Estimates, from a fitted model

Table. ML-estimated band gap energy [electron volts].
GePH5C6O3: 3.3
K3La0.95Ce0.05Nb2O8: 4.7
zinc gallium silver sulfide (Zn2GaAgS4): 2.8
AgZnSbS4: 1.9
copper iridium sulfide (Cu2Ir2S5): 0.55
gallium potassium sulfide (GaKS2): 3.7
Cs0.25KRb0.75SnF6: 7.2
HgInSbTe: 0.14